A fitted model's guesses for known or invented materials (not calculations).

ML-r2SCAN with HSE06's shift run on melt-quenched amorphous zirconium hafnium lead lanthanum oxynitride (Zr₀.₄₃Hf₀.₂₉Pb₀.₁₈La₀.₁O₁.₂₀₁N₀.₃₇₉) (remark: a learned potential made the glass; this method failed a lab check) finished: predicted Tauc optical gap = 3.21 eV
ML-r2SCAN with HSE06's shift run on amorphous Al56Hf21La15Si8 oxide (remark: a learned potential made the glass; this method failed a lab check) finished: predicted Tauc optical gap = 6.08 eV